Estimates for ideal, clean interfaces

Within ML-predicted r2SCAN+rVV10, P63/mmc RhTe(10-10) on I-42d CuInS2(110) (remark: this method failed a lab check: work of separation) is found to have a separation work of 0.8 J m⁻².
Within ML-predicted r2SCAN+rVV10, Zr(0001) in contact with RuO2(110) (remark: this method has passed no lab check, and failed one on pairs that react) is found to have an ideal work of separation (W_sep) of 6.33 J m⁻².
Pm-3m Fe4N(110) on Pnnm PtO2(100) was studied in ML-predicted r2SCAN+rVV10 (remark: this method failed a lab check: work of separation), where its separation work equals 4.1 J m⁻².
cubic HfN(100) deposited on cubic RbF(100) was studied in ML-predicted r2SCAN+rVV10 (remark: this method failed a lab check: work of separation), where its separation work equals 0.64 J m⁻².
Fm-3m ScSb(100) on I-4 ZnIn2Se4(100) was studied in ML-predicted r2SCAN+rVV10 (remark: this method failed a lab check: work of separation), where its separation work equals 0.45 J m⁻².
hexagonal MnAs(10-10) deposited on cubic Ir(110) was studied in ML-predicted r2SCAN+rVV10, where its separation work equals 3.78 J m⁻².
monoclinic ZnWO4(010) deposited on orthorhombic Ag2SiO3(010) was studied in ML-predicted r2SCAN+rVV10, where its separation work equals 0.82 J m⁻².
Within ML-predicted r2SCAN+rVV10, trigonal HfS2(0001) deposited on zircon-type CaCrO4(100) is found to have a separation work of 0.31 J m⁻².
Within ML-predicted r2SCAN+rVV10, orthorhombic Hf3AlN(001) deposited on monoclinic Ag2SiS3(10-1) (remark: this method failed a lab check: work of separation) is found to have a separation work of 2.39 J m⁻².
P-3m1 Ti2O(0001) on P-4m2 HgCdTe2(100) [zincblende (110)] was studied in ML-predicted r2SCAN+rVV10 (remark: this method failed a lab check: work of separation), where its separation work equals 2.4 J m⁻².
Within ML-predicted r2SCAN+rVV10, cubic CoAl(110) deposited on orthorhombic LaYO3(001) (remark: this method failed a lab check: work of separation) is found to have a separation work of 1.53 J m⁻².
hexagonal Zn(0001) deposited on cubic Mo3Ge(111) was studied in ML-predicted r2SCAN+rVV10, where its separation work equals 3.22 J m⁻².
Within ML-predicted r2SCAN+rVV10, cubic Cu3NbS4(100) deposited on orthorhombic Bi2TeO6(010) is found to have a separation work of 0.77 J m⁻².
cubic VN(100) deposited on pyrochlore Bi2Ir2O7(100) was studied in ML-predicted r2SCAN+rVV10, where its separation work equals 1.4 J m⁻².
hexagonal ScB2(0001) deposited on cubic Ge(100) was studied in ML-predicted r2SCAN+rVV10 (remark: this method failed a lab check: work of separation), where its separation work equals 2.89 J m⁻².
Within ML-predicted r2SCAN+rVV10, Os(0001) in contact with Pd2Si(10−11) (remark: this method has passed no lab check, and failed one on pairs that react) is found to have an ideal work of separation (W_sep) of 3.6 J m⁻².
Within ML-predicted r2SCAN+rVV10, K(110) on BiOCl(001) (matlockite structure) (remark: this method failed a lab check: a work of adhesion's change between two substrates) is found to have an ideal work of separation (W_sep) of 0.72 J m⁻².
cubic LaS(100) deposited on face-centered cubic Ag(110) was studied in ML-predicted r2SCAN+rVV10, where its separation work equals 1.43 J m⁻².
bcc Nb(111) deposited on trigonal Co2AlSi2(0001) was studied in ML-predicted r2SCAN+rVV10, where its separation work equals 4.41 J m⁻².
cubic Ba3SnO(111) deposited on trigonal Co2AlSi2(0001) was studied in ML-predicted r2SCAN+rVV10, where its separation work equals 2.06 J m⁻².
Within ML-predicted r2SCAN+rVV10, cubic BaF2(111) deposited on tetragonal BaSe3(100) is found to have a separation work of 0.48 J m⁻².
Within ML-predicted r2SCAN+rVV10, α-Ta(110) deposited on zircon-type HfSiO4(101) (remark: this method failed a lab check: work of separation) is found to have a separation work of 2.04 J m⁻².
Within ML-predicted r2SCAN+rVV10, R-3m Ba3V2O8(0001) on R-3 CaPtF6(01-12) is found to have a separation work of 0.37 J m⁻².
Within ML-predicted r2SCAN+rVV10, defect chalcopyrite ZnAl2Se4(001) deposited on orthorhombic FeP2(101) is found to have a separation work of 1.18 J m⁻².
Pm-3m ThRh3(110) on Pm-3m LiTl(110) was studied in ML-predicted r2SCAN+rVV10, where its separation work equals 2.72 J m⁻².
Within ML-predicted r2SCAN+rVV10, Ta(110) in contact with SrMoO3(110) (remark: this method has passed no lab check, and failed one on pairs that react) is found to have an ideal work of separation (W_sep) of 3.02 J m⁻².
bcc Nb(110) deposited on hexagonal Co(10-11) was studied in ML-predicted r2SCAN+rVV10, where its separation work equals 4.68 J m⁻².
Fe(110) in contact with Hf-ended SrHfO3(101) was studied in ML-predicted r2SCAN+rVV10 (remark: this method failed a lab check: a work of adhesion's change between two substrates), where its ideal work of separation (W_sep) equals 1.63 J m⁻².
Within ML-predicted r2SCAN+rVV10, β′-NbRu(101) deposited on trigonal PtS2(0001) (remark: this method failed a lab check: work of separation) is found to have a separation work of 2.33 J m⁻².
monoclinic Ba2ZnO3(001) deposited on cubic ZnGa2O4(100) was studied in ML-predicted r2SCAN+rVV10, where its separation work equals 2.15 J m⁻².
trigonal MgCl2(0001) deposited on trigonal MgO2H2(0001) was studied in ML-predicted r2SCAN+rVV10, where its separation work equals 0.21 J m⁻².
Within ML-predicted r2SCAN+rVV10, CsCl-type ThTe(110) deposited on tetragonal AgAlS2(110) (remark: this method failed a lab check: work of separation) is found to have a separation work of 1.14 J m⁻².